A fitted model's guesses for known or invented materials (not first-principles results)

Q: What does ML-DFT-r2SCAN give for a-AsSbTe (atomic ratio As:Sb:Te = 7:31:62) (remark: a learned potential made the glass)?
A: The static dielectric constant is 42.

Task: estimate the ML-DFT-r2SCAN result for a-Bi$_{21.8}$Nb$_{8.3}$Ca$_{4.9}$Al$_{2.6}$O$_{62.3}$ (remark: a learned potential made the glass).
Answer: static dielectric constant 24

Task: estimate the ML-DFT-r2SCAN result for a-SnGeSiTe (atomic ratio Sn:Ge:Si:Te = 8:14:22:56) (remark: a learned potential made the glass).
Answer: static dielectric constant 19

Q: What does ML-DFT-r2SCAN give for a-La$_{23.3}$Al$_{20.6}$O$_{36.4}$N$_{19.6}$ (remark: a learned potential made the glass)?
A: The static dielectric constant is 20.

Task: estimate the ML-DFT-r2SCAN result for a-In$_{30.6}$Hf$_{6.2}$Ga$_{1.9}$O$_{61.2}$ (remark: a learned potential made the glass).
Answer: static dielectric constant 17

Task: estimate the ML-DFT-r2SCAN result for a-AlAsSbTe (atomic ratio Al:As:Sb:Te = 15:32:6:47) (remark: a learned potential made the glass).
Answer: static dielectric constant 21

Q: What does ML-DFT-r2SCAN give for amorphous Hf59Co23Ge18 oxide (remark: a learned potential made the glass)?
A: The static dielectric constant is 16.

Task: estimate the ML-DFT-r2SCAN result for amorphous Ta66La16Bi13Nb5 oxide (remark: a learned potential made the glass).
Answer: static dielectric constant 21

Q: What does ML-DFT-r2SCAN give for a-MgBaAgSe (atomic ratio Mg:Ba:Ag:Se = 45:27:3:25) (remark: a learned potential made the glass)?
A: The static dielectric constant is 16.

Q: What does ML-DFT-r2SCAN give for a-Si$_{21.1}$Al$_{12.3}$P$_{1.8}$O$_{64.9}$ (remark: a learned potential made the glass)?
A: The static dielectric constant is 4.8.

Q: What does ML-DFT-r2SCAN give for a-Nb$_{16.5}$Pb$_{16.2}$Si$_{3.2}$O$_{64}$ (remark: a learned potential made the glass)?
A: The static dielectric constant is 22.

Q: What does ML-DFT-r2SCAN give for glassy ZrO$_{2}$-Al$_{2}$O$_{3}$-Bi$_{2}$O$_{3}$ (molar ratio 75:17.5:7.5) (remark: a learned potential made the glass)?
A: The static dielectric constant is 20.

Q: What does ML-DFT-r2SCAN give for amorphous Au76P24 oxide (remark: a learned potential made the glass)?
A: The static dielectric constant is 12.

Task: estimate the ML-DFT-r2SCAN result for amorphous Ti37La28Zr19Co16 oxide (remark: a learned potential made the glass).
Answer: static dielectric constant 24

Task: estimate the ML-DFT-r2SCAN result for a-Nb$_{12.6}$W$_{9.5}$Ti$_{5.9}$O$_{71.9}$ (remark: a learned potential made the glass).
Answer: static dielectric constant 18

Q: What does ML-DFT-r2SCAN give for amorphous Ta54Hf42Sn4 oxide (remark: a learned potential made the glass)?
A: The static dielectric constant is 18.